ML estimates for known or invented materials (not first-principles results).

Compound  Functional  Remark  Electron injection barrier [eV]
Pm-3m ErMg(110)/P2_12_12_1 BaGeO3(001) interface  ML-r2SCAN+rVV10 with HSE06 band edges  this method failed a lab check; 4f levels left out  0.2
Pm-3m MgAu(100)/Fm-3m BaSe(100) interface  ML-r2SCAN+rVV10 with HSE06 band edges  this method failed a lab check  0.7
P6_422 TaSi2(0001)/Pnma YF3(010) interface  ML-r2SCAN+rVV10 with HSE06 band edges  this method failed a lab check  3.1
P6_3/mcm Zr5Al3C(10-10)/P4/nmm WO3(001) interface  ML-r2SCAN+rVV10 with HSE06 band edges  this method failed a lab check  -1.0
Fm-3m NbN(100)/I-43m Li3NbO4(100) interface  ML-r2SCAN+rVV10 with HSE06 band edges  this method failed a lab check  0.8
Fm-3m Ag(100)/I4_1/amd ThSiO4(100) interface  ML-r2SCAN+rVV10 with HSE06 band edges  this method failed a lab check  2.6
P6/mmm TaB2(10-11)/I4/mmm Ca4Bi2O(001) interface  ML-r2SCAN+rVV10 with HSE06 band edges  this method failed a lab check  0.7
C2/m TaTe2(20-1)/Pnma Sr2Ge(001) interface  ML-r2SCAN+rVV10 with HSE06 band edges  this method failed a lab check  0.6
P21/m Ir4Si5(100) on Ia-3 Sc2O3(110)  ML-r2SCAN+rVV10 with HSE06 band edges  this method failed a lab check  1.6
Pm-3m Sc3InN(111) on Cmc21 Si2N2O(110)  ML-r2SCAN+rVV10 with HSE06 band edges  this method failed a lab check  3.2
P4/mmm CuAu(001)/F-43m BAs(110) interface  ML-r2SCAN+rVV10 with HSE06 band edges  this method failed a lab check  1.5
Fm-3m TiN(100)/P-3m1 SrZn2As2(0001) interface  ML-r2SCAN+rVV10 with HSE06 band edges  this method failed a lab check  0.3